Machine-learning estimates, not calculations

VSi2 (11−21) with a Ni (001) overlayer was studied in ML-r2SCAN+rVV10 (remark: this method has passed no lab check, and failed one on pairs that react), where its interfacial work of separation equals 4.6 J/m^2. a rhombohedral KErS2 (0001)/rhombohedral RbErO2 (0001) junction was studied in ML-r2SCAN+rVV10, where its interfacial work of separation equals 0.9 J/m^2. a hexagonal Hf (10-10)/hexagonal GaN (10-10) junction was studied in ML-r2SCAN+rVV10 (remark: this method failed a lab check: work of separation), where its interfacial work of separation equals 4.2 J/m^2. Within ML-r2SCAN+rVV10, a tetragonal NbTe4 (111)/trigonal TiSe2 (0001) junction is found to have an interfacial work of separation of 0.3 J/m^2. Within ML-r2SCAN+rVV10, C2/m Nb2Se(100) on P31c Ge3N4(10-10) (remark: this method failed a lab check: work of separation) is found to have an interfacial work of separation of 2.1 J/m^2. an orthorhombic ScGe2 (001)/orthorhombic PdGe (011) junction was studied in ML-r2SCAN+rVV10, where its interfacial work of separation equals 1.8 J/m^2. a cubic Li (111)/cubic Y2C3 (110) junction was studied in ML-r2SCAN+rVV10, where its interfacial work of separation equals 1.7 J/m^2. a hexagonal Tc (0001)/rhombohedral YOF (0001) junction was studied in ML-r2SCAN+rVV10 (remark: this method failed a lab check: work of separation), where its interfacial work of separation equals 0.7 J/m^2. F-43m InSb(110) on R-3c PrAlO3(10-14) was studied in ML-r2SCAN+rVV10, where its interfacial work of separation equals 0.5 J/m^2. a tetragonal TaP (001)/cubic Na2O (111) junction was studied in ML-r2SCAN+rVV10 (remark: this method failed a lab check: work of separation), where its interfacial work of separation equals 1.7 J/m^2. a cubic RbAu (100)/orthorhombic BaTiO3 (100) junction was studied in ML-r2SCAN+rVV10, where its interfacial work of separation equals 0.7 J/m^2. Within ML-r2SCAN+rVV10, P6/mmm BaAg5(10-10) on P63/mmc Co(0001) is found to have an interfacial work of separation of 2.1 J/m^2. Within ML-r2SCAN+rVV10, a hexagonal Nd (0001)/monoclinic Ga2Se3 (010) junction (remark: this method failed a lab check: work of separation) is found to have an interfacial work of separation of 2 J/m^2. TaB (111) with a Mg (0001) overlayer was studied in ML-r2SCAN+rVV10 (remark: this method has passed no lab check, and failed one on pairs that react), where its interfacial work of separation equals 2.5 J/m^2. a hexagonal Li3N (10-10)/rhombohedral RbDyO2 (10-14) junction was studied in ML-r2SCAN+rVV10, where its interfacial work of separation equals 1.2 J/m^2. a monoclinic NbAs2 (001)/orthorhombic SrSn (001) junction was studied in ML-r2SCAN+rVV10, where its interfacial work of separation equals 1.8 J/m^2.